Calculated results with some random noise added

Crystal  Symmetry  System  Theory  Result
monoclinic HfO2  P21/c  substitutional Sr on the Hf site and Ta at a site normally held by Hf side by side  approximate HSE06  binding energy (positive if they attract) (Sr_Hf(-2) + Ta_Hf(-1) → Sr_Hf–Ta_Hf(-3)) -0.39 eV
wurtzite GaN  -  complex of aluminum at a gallium site and a Ca_Ga substitution  approximate HSE06  charge-neutral pair binding energy 0.49 eV